These calculated values have been blurred a little, so none is exact.

For reference, the approximate hybrid DFT (HSE06) migration energy (E_m) for three-dimensional transport for V_Si-mediated B_Si diffusion in 3C-SiC (F-43m, neutral charge state, unpaired electrons: 1) is 7.8 eV.
Method: approximate DFT (r2SCAN); property: energy to transfer the dopant from the In0.5Ga0.5As interior to the interface; structure: In0.5Ga0.5As on InP(001) with Cu incorporated interstitially at the interface (1.43×10¹⁴ cm⁻²); value: 0.02 eV.
Approximate hybrid DFT (HSE06) | the Al_Ga–Ga_i pair in wurtzite GaN (remark: the host may rearrange around Al_Ga–Ga_i(+1)) | binding energy E_b for neutral pair from neutral constituents (positive means attraction) | about 0.43 eV
Approximate DFT (r2SCAN) | Si0.5Ge0.5 on (110) Si with Se substitution for either Ge or Si at the interface (1.19×10¹⁴ cm⁻²) (remark: the alloy is an ordered stand-in) | energy difference ΔE (substitutional site in the 3rd Si atomic plane minus main interfacial site) | about 0.0 eV
Approximate DFT (r2SCAN) predicts the metastable transition level ε(2-/3-) measured from the VBM for the Ta_Hf–Y_Hf pair in ferroelectric orthorhombic HfO2 (remark: some electrons of Ta_Hf–Y_Hf(-3) may be the host's own) to be 4.39 eV.
The predicted φ_Bp for VB2 on β-Ga2O3(001) (remark: this method failed its lab check), using approximate r2SCAN with HSE06 band edges, is about 3.86 eV.
At the approximate DFT (r2SCAN) level, the transition level ε(1+/1-) measured from the VBM for the Ga_Ge–O_i pair in Ge-I (remark: at or just beyond a band edge in HSE06) is about 0.08 eV.
Method: approximate hybrid DFT (HSE06); property: [1 2 -1] migration barrier; structure: Br_i diffusion in rhombohedral TaLiO3 (R3c, 1+ charge state); value: 1.63 eV.
For the transition level ε(4+/3+) measured down from the CBM for the N_O–Y_La pair in hexagonal La2O3 (P-3m1) (remark: the host may rearrange around N_O–Y_La(+4); the host may rearrange around N_O–Y_La(+3)), the approximate hybrid DFT (HSE06) value is about 3.58 eV.
When phosphorus substituted for germanium or silicon at the interface of Ge grown on Si(001) (1.69×10¹⁴ cm⁻²) is treated with approximate DFT (r2SCAN), the partitioning energy (bulk Ge minus bulk Si) is about 0.20 eV.
